Provenance: each value below was estimated by a machine-learned model emulating the named method, and none was calculated or measured. Some random noise has been added.

As for Ir(001) in contact with Co2Si-type Ni2Si(210) across an interface containing 8.1e14 atoms/cm² of F (remark: not checked against measurements), the work of adhesion (energy per area to part the interface into relaxed surfaces, leaving the impurity where the energy is lower) with ML-r2SCAN comes out at about 0.93 J/m2.
If you need the segregation energy (energy change on moving the dopant from inside the semiconductor to its most stable interface site) for Bi at a site normally held by Si at the plane of contact between Sc and SiGe(110) (remark: an idealized interface), ML-r2SCAN gives -2.1 eV.
For a vacant site bordered by three Be in substitutional positions in Si (Fd-3m) with Al at an interstitial site attached, the ML-HSE06 attachment energy (one extra neutral interstitial joining a neutral cluster, positive if bound) is about 3.7 eV.
Entry for W(110) on ScB2(10-11) (aluminium diboride structure) with 8.4e14 N atoms per square centimetre trapped beneath the film (remark: not checked against measurements): ML-r2SCAN impurity-modified work of separation = 3.2 J/m².
We consider SiC (P63mc) containing the Ag interstitial and B occupying one Si site as nearest neighbours (remark: all defects neutral), for which the ML-HSE06 pairwise binding energy is about 4.72 eV.
Estimated interfacial dopant segregation energy for a single Na interstitial at the plane of contact between Zr2Si and SiGe(110) (remark: an idealized interface) (ML-r2SCAN): about -0.7 eV.
For a system consisting of the interface between Rh(001) and SiC(10-10) (4H structure) containing H impurities at 7.5e14 cm⁻² (remark: not checked against measurements), the ML-r2SCAN interfacial work of separation (both surfaces relaxed, impurity retained by the one that binds it more strongly) is 1.60 J/m2.
Q: What is the ML-r2SCAN bulk-to-interface transfer energy (dopant energy at the best interface site minus that in the semiconductor) for an interstitial S atom at the interface of Ge(001) with an overlayer of ErSi (remark: an idealized interface)? A: -2.6 eV.
Estimated segregation energy per dopant atom for the Ag_i defect at the interface of NiB (relaxed from COD 9008947) on Si(001) (remark: an idealized interface) (ML-r2SCAN): -2.45 eV.
If ML-HSE06 is used for Ag substituting for Zr directly beside the H_O substitutional defect in ZrO2 (remark: all defects neutral), the resulting pairwise binding energy is about 2.1 eV.
ML-HSE06 | a complex of the Pt-on-Ge substitution and the Ca_Ge substitutional defect at nearest-neighbour separation in Ge (Fd-3m) | defect-pair binding energy (all species neutral, positive for attraction) | 1.2 eV
The neutral-pair binding energy (positive when the pair is more stable than its separate neutral parts) obtained with ML-HSE06 for Mn substituting for Si paired with one Cd atom in place of a host Si atom at nearest-neighbour distance in SiGe (F-43m) is 0.48 eV.
Entry for Ir(111) on Ni2B(101) (CuAl2 structure) with 8.4 F atoms per square nanometre between them (remark: not checked against measurements): ML-r2SCAN relaxed work of separation (cost per unit area of detaching the film, with the impurity on the more favourable face) = 1.0 J/m².
We consider a pair of adjacent defects in HfZrO4 (Pc) comprising substitutional As on the O site and the Zr_i defect, for which the ML-HSE06 neutral-state binding energy is about 3.65 eV.
Based on ML-HSE06, the binding energy (energy released when two neutral defects form a neutral pair) for the Au adatom paired with Zn on the Mo sublattice at nearest-neighbour distance in monolayer MoS2 is estimated at 1.7 eV.
For BaSi6 on Si(001) with the Ni interstitial at the interface (remark: an idealized interface), we find the ML-r2SCAN dopant segregation energy to be -0.8 eV.
We report the ML-r2SCAN interface segregation energy for Zn on the Si sublattice in the interfacial region of V3Si (A15)/SiGe(110) (remark: an idealized interface) as -0.9 eV.
